* rhombohedral BiTlS2 (R-3m): ML-r2SCAN+rVV10 modulus of rigidity 25.5 GPa
* cobalt disilicide (111) contact to single-layer molybdenum diselenide: ML-r2SCAN+rVV10 work of separation without relaxation 0.40 J/m2